{"compound": "Sc2TeS2", "space_group": "Immm", "system": "interstitial H", "method": "an ML model of the study of a defect (r2SCAN+rVV10, against HSE06's band edges)", "remark": "further charges may be stable", "defect formation energy at mid-gap under the most favorable growth conditions [eV]": 1.2}